Neural-network predictions for possibly hypothetical materials (not calculations)

We ran ML-r2SCAN meta-GGA on amorphous W53Al25Y22 oxide (remark: a learned potential made the glass) and found that its ε<sub>s</sub> is 10.3.
We ran ML-r2SCAN meta-GGA on amorphous Al59Si41 oxynitride with 11% N (remark: a learned potential made the glass) and found that its ε<sub>s</sub> is 6.97.
When amorphous B41Fe34Ti25 oxide is calculated with ML-r2SCAN meta-GGA (remark: a learned potential made the glass), the ε<sub>s</sub> is 11.8.
When amorphous La53Sb12Se35 is calculated with ML-r2SCAN meta-GGA (remark: a learned potential made the glass), the ε<sub>s</sub> is 23.3.
When a-Ga<sub>25.1</sub>In<sub>6.6</sub>Ge<sub>3.9</sub>Si<sub>3.1</sub>O<sub>61.4</sub> is calculated with ML-r2SCAN meta-GGA (remark: a learned potential made the glass), the ε<sub>s</sub> is 11.1.
We ran ML-r2SCAN meta-GGA on a-CoGeH (atomic ratio Co:Ge:H = 18:65:17, 2.222 g/cm3) (remark: a learned potential made the glass) and found that its ε<sub>s</sub> is 20.6.
When a-Ge<sub>15.3</sub>Al<sub>10.1</sub>Si<sub>7.3</sub>Ta<sub>2.1</sub>O<sub>65.3</sub> is calculated with ML-r2SCAN meta-GGA (remark: a learned potential made the glass), the ε<sub>s</sub> is 6.39.
When amorphous Zr59Au35Hf6 oxide is calculated with ML-r2SCAN meta-GGA (remark: a learned potential made the glass), the ε<sub>s</sub> is 21.6.